{"compound": "Sc5AsTe4", "space_group": "I4/mmm", "system": "(001) surface", "method": "ML-RPBE", "hydrogen adsorption energy calculated with the RPBE functional [eV]": 0.43}
{"compound": "(010)-oriented YTe2Se surface", "space_group": "Cmcm, #63", "method": "ML-DFT-r2SCAN", "energy of sulfur adsorption with the regularized-restored SCAN (r²SCAN) functional [eV]": 0.71}
{"compound": "(110)-oriented Mg8IrAu7Sn8 surface", "space_group": "F-43m, #216", "method": "an ML model of the study of adsorption in HSE06 (starting from r²SCAN's structures)", "HSE06-calculated nitrogen adsorption energy ΔE_N [eV]": 0.42}
{"compound": "HoMnGe", "space_group": "Pnma", "system": "(101) surface", "method": "ML-DFT-r2SCAN", "r²SCAN adsorption energy of NH3 [eV]": -1.19}
{"compound": "Li2Hf2Ti2O9", "space_group": "P-3c1", "system": "(10-10) surface", "method": "ML-DFT-r2SCAN", "energy of hydrogen adsorption with the regularized-restored SCAN (r²SCAN) functional [eV]": 0.18}
{"compound": "(112)-oriented YbPdInGa surface", "space_group": "Pnma, #62", "method": "ML-RPBE", "sulfur adsorption energy calculated with the RPBE functional [eV]": -1.72}
{"compound": "(101)-oriented EuCu2SiS4 surface", "space_group": "I-42m, #121", "method": "an ML model of the study of adsorption in HSE06 (starting from r²SCAN+rVV10's structures)", "E_ads of CO (HSE06) [eV]": -0.65}
{"compound": "(100)-oriented AgBi2 surface", "space_group": "C2/m, #12", "method": "ML-RPBE", "hydrogen adsorption energy calculated with the RPBE functional [eV]": 0.61}
{"compound": "MgRu2Ge2", "space_group": "P4/mbm", "system": "(201) surface", "method": "ML-RPBE", "hydrogen adsorption energy calculated with the RPBE functional [eV]": -0.52}
{"compound": "(10-3)-oriented Pu2TlIn4Ag2Br14 surface", "space_group": "P21/c, #14", "method": "ML-DFT-r2SCAN", "r²SCAN adsorption energy of CO [eV]": -0.36}
{"compound": "(100)-oriented Ba5Cd5Te2Se8 surface", "space_group": "I-4, #82", "method": "an ML model of the study of adsorption in HSE06+D4 (starting from r²SCAN+rVV10's structures)", "adsorption energy ΔE_H calculated with HSE06+D4 [eV]": 0.93}
{"compound": "(10-12)-oriented ZrPtLa surface", "space_group": "P-62c, #190", "method": "ML-RPBE", "hydrogen adsorption energy calculated with the RPBE functional [eV]": -0.79}